Surrogate-model predictions for materials that may not exist (not simulated directly).

Calculations on hexagonal AlErPd with ML-r²SCAN+rVV10 (remark: 4f levels left out) yield a predicted energy band gap of 0.0 eV. With ML-r²SCAN+rVV10, we obtain for Bi₂₄CrS₄₈Y₇ [No. 8] a compression modulus of 41 GPa. With an ML model of the study of adsorption in HSE06+D4 (starting from r²SCAN's structures), we obtain for the (10-12) surface plane of GaPt₂Si₂ [No. 194] a CO adsorption energy (HSE06+D4) of -1.0 eV. Calculations on the interface of InAlAs (In content 18.75%) with AlAs on a (110) GaAs substrate with ML-HSE06 + SOC (remark: this method failed a lab check) yield an Ev(In₀.₁₈₇₅Al₀.₈₁₂₅As) - Ev(AlAs) of 0.2 eV. Calculations on the Cr(110)–zinc blende-structured BP(110) interface with ML-r²SCAN+rVV10 (remark: this method failed a lab check) yield a W_sep of 3.4 J m-2. Calculations on KTa0.5Nb0.5O3/SrHfO3 on SrTiO3(001) with an ML model of a dielectric-dependent hybrid + SOC (remark: this method failed a lab check) yield an Ev(KTa₀.₅Nb₀.₅O₃) - Ev(SrHfO₃) of 0.2 eV. With ML-r2SCAN, we obtain for Fe₂O₁₃Si₂Zr₃ [No. 15] a high-frequency dielectric constant ε∞ (r2SCAN) of 4.6. Calculations on BaGa [No. 63] with ML-optB86b-vdW yield an enthalpy of formation of -0.4 eV atom⁻¹. With ML-r²SCAN+rVV10, we obtain for monolayer h-BN on Sc(10-10) an energy per unit area to separate the interface into unrelaxed slabs of 1.2 J m-2. Calculations on Rb2BaCd2O4 [C2/m] with ML-r2SCAN yield an electron effective mass of 0.4 mₑ. With ML-r2SCAN, we obtain for Ag₃AuB₄S₆Se₂ [No. 143] a predicted energy band gap of 1.6 eV. Calculations on BaCaDyTaO6 [R-3m] with ML-HSE06 yield an electronic part of the relative permittivity (εel) of 3.9. Calculations on the (100) surface plane of As₄Ba₃Mo₂ [No. 2] with ML-r2SCAN yield a workfunction of 2.7 eV. With ML-r²SCAN+rVV10, we obtain for LiScZn17 [P4mm] a Drude plasma frequency of 5.6 eV. Calculations on Br in the Ni matrix (T = 750 K) with ML-r2SCAN yield a ΔG_seg at grain boundaries of -1.2 eV. Calculations on AgBr₆Tl₂V [No. 2] with ML-r²SCAN+U yield an enthalpy of formation of -0.9 eV atom⁻¹. Calculations on 1L-GaTe supported on Ta(110) with ML-r²SCAN+rVV10 with HSE06 band edges (remark: this method failed a lab check) yield a Schottky barrier height for electrons of 0.7 eV. With ML-r2SCAN, we obtain for Ti3Cu4 on 4H-SiC(0001) a specific interface energy γi of 1.1 J m-2. With ML-r2SCAN, we obtain for Na₈SbSe [No. 75] a predicted energy band gap of 0.0 eV. With ML-r²SCAN+rVV10, we obtain for Ag₂CoS₃Zn [No. 6] an enthalpy of formation of -0.4 eV atom⁻¹. Calculations on non-crystalline tellurium yttrium oxide (Y/(Te+Y) = 0.39) with ML-r²SCAN with HSE06's shift (remark: a learned potential made the glass; this method failed a lab check) yield a predicted band gap energy by the Tauc method of 3.8 eV. Calculations on interstitial Bi (Biᵢ) in AlBiO₃ [No. 161] (at the allowed chemical potentials that minimize its formation energy) with ML-r²SCAN with HSE06 band edges (remark: further charges may be stable) yield a ΔHf (EF = E_VBM + Eg/2) of 7.2 eV. With ML-r2SCAN, we obtain for the (11-1) surface plane of BGaTi₄ [No. 12] a workfunction of 3.7 eV. Calculations on Ge₃O₈Zn₂ [No. 12] with ML-r²SCAN+U, with HSE06's ε∞ yield a static dielectric constant ε0 of 11. Calculations on hexagonal CuScO₂(11-20) with a hexagonal Ti₂AlN(10-10) overlayer with ML-r²SCAN+rVV10 (remark: this method failed a lab check) yield a W_sep of 1.4 J m-2. Calculations on Nd₂N₂O₇ in contact with 4H-SiC with ML-r²SCAN with hybrid band edges (remark: a learned potential made the glass; this method failed a lab check; 4f levels left out) yield an Ec(Nd₂N₂O₇) - Ec(4H-SiC) of 0.4 eV. Calculations on a-Fe-Co-Ta (27 at.% Co and 22 at.% Ta, balance Fe) with ML-r2SCAN (remark: a learned potential made the glass; the modulus is about 15% above a fully relaxed glass's) yield a Young's modulus of 159 GPa. With ML-HSE06, we obtain for the (100) surface plane of Na₂PdV₂O₄F₆·2H₂O [No. 14] (from the bulk band edges) an ionization energy of 7.3 eV. With ML-r²SCAN+rVV10, we obtain for non-crystalline Se-Ge-S-P (13 at.% Ge, 6 at.% S and 5 at.% P, balance Se) (remark: a learned potential made the glass) a volumetric mass density of 4.0 g/cc. Calculations on In0.375Al0.625As0.25P0.75/GaAs0.8125Sb0.1875 on GaAs(001) with ML-HSE06 + SOC (remark: this method failed a lab check) yield an Ev(In₀.₃₇₅Al₀.₆₂₅As₀.₂₅P₀.₇₅) - Ev(GaAs₀.₈₁₂₅Sb₀.₁₈₇₅) of -1.0 eV. With ML-r2SCAN, we obtain for the AlP(110)/TaS₂ interface a specific interface energy γi of 0.6 J m-2. With ML-r²SCAN+rVV10, we obtain for non-crystalline aluminum tungsten oxide (W/(Al+W) = 0.46) (remark: a learned potential made the glass) a volumetric mass density of 4.8 g/cc.